Provenance: each value below was estimated by a machine-learned model emulating the named method, and none was calculated or measured. Some random noise has been added.

For the complex binding energy (energy cost of separating the pair) for neutral defects of interstitial Nb next to interstitial Ti in wurtzite BeO (P63mc), surrogate hybrid DFT (HSE06) yields 1.1 eV.
In surrogate hybrid DFT (HSE06), the E_bind for neutral defects (energy cost of separating the pair) associated with Mg on B's site next to interstitial Mo in cubic BAs (F-43m) is 2.16 eV.
At the surrogate hybrid DFT (HSE06) level, the pairing energy (positive means attraction) for neutral defects for interstitial zinc adjacent to selenium-site fluorine (Zn_i–F_Se) in ZnSe (zinc selenide) is about 1.9 eV.
In surrogate hybrid DFT (HSE06), the association energy (energy released on pairing, with all species neutral) associated with silicon substituting for Se as a nearest neighbour of the F_Se substitutional defect in molybdenum diselenide monolayer is 1.1 eV.
Checked the surrogate hybrid DFT (HSE06) binding energy of the complex (isolated defects minus complex) for neutral defects for a defect pair of the W interstitial and the Pd interstitial in 4H-SiC (P63mc, No. 186) and got 2.9 eV.
Surrogate hybrid DFT (HSE06) predicts the complex binding energy (neutral defects, positive if bound) for an interstitial lithium atom paired with an interstitial tantalum atom in 2H-tungsten diselenide (P6₃/mmc) to be 0.66 eV.
Turning to the (Bi_O–Al_i) defect complex in anatase TiO2 (I41/amd), the surrogate hybrid DFT (HSE06) binding energy of the complex (neutral defects, energy cost of separating the pair) amounts to 1.01 eV.
For the B<sub>La</sub>-Cl<sub>i</sub> associate in hexagonal lanthanum(III) oxide (P-3m1), surrogate hybrid DFT (HSE06) gives the E<sub>bind</sub> (neutral defects, > 0 is attractive) as 1.1 eV.
